A fitted model's guesses (not simulated directly)

We ran ML-r2SCAN on the (012) In4SrSe7 surface [Pc] and found that its γ_surf is 0.38 J m⁻². We ran ML-HSE06 on the (021) ZnS2O5 surface [C2/c] (from the bulk band edges) and found that its ionization potential (IP) is 7.76 eV. When the (111) AuCa3Sr surface [Cm] is calculated with ML-RPBE, the DFT (RPBE) adsorption energy for O* is -2.71 eV. When amorphous Al$_{0.81}$Sr$_{0.19}$O$_{1.405}$ is calculated with ML-r2SCAN+rVV10 (remark: a learned potential made the glass), the density (d) is 3.35 g/cm³. When the (10-18) Rh5Si4 surface [P6_3/mmc] is calculated with ML-r2SCAN, the work function is 4.77 eV. When the InAsP (62.5% P)–InAlAs (43.75% In) heterointerface grown on In0.8125Al0.1875P(001) is calculated with ML-HSE06+SOC (remark: this method failed a lab check), the band offset VBM(InAs0.375P0.625) − VBM(In0.4375Al0.5625As) is 0.13 eV. We ran ML-r2SCAN, quasi-harmonic to first order on FeZn3Zr5 [R3] and found that its r2SCAN-calculated average linear thermal expansivity at T = 300 K is 9.6 ppm/K. We ran ML-r2SCAN on the (B_Fe + Fe_B) defect complex in FeNbB4 [Pbam] (charge: 0) and found that its energy cost of swapping two nearby atoms is 3.77 eV. We ran ML-r2SCAN on MgRbBP2O8 [P-1] (absolute temperature 300 K) and found that its isotopically pure lattice thermal conductivity is 1.65 W/m·K. We ran ML-r2SCAN on BiAg2LuSe2SO [P-1] (absolute temperature 300 K) and found that its isotopically pure lattice thermal conductivity is 0.64 W/m·K. We ran an ML model of a dielectric-dependent hybrid+SOC on the β-(Al0.375Ga0.625)2O3–β-Al0.5In0.5GaO3 heterointerface grown on β-Al0.5Ga1.5O3(−201) (remark: this method failed a lab check) and found that its band offset CBM(β-Al0.5In0.5GaO3) − CBM(β-Al0.75Ga1.25O3) is -0.57 eV. We ran ML-r2SCAN on a neutral vacant O site in Nb2Mg4O9 [Imm2] (in the oxygen-rich limit) and found that its formation energy is 6.06 eV. When a RbLuS2(10-14)/AgCoO2(10-10) stack is calculated with ML-r2SCAN+rVV10 (remark: this method failed a lab check), the work of separation W_sep is 0.84 J m⁻². We ran ML-HSE06+D3 on BeLa2CaTeO8 [I4_1/a] and found that its estimated energy band gap is 5.21 eV. When monolayer h-BN on Sb(0001) is calculated with ML-r2SCAN+rVV10 with HSE06 band edges (remark: this method failed a lab check), the Φ_Bn is 3.09 eV. We ran ML-r2SCAN on ZrLa3 [I4/mmm] and found that its plasma frequency is 4.02 eV.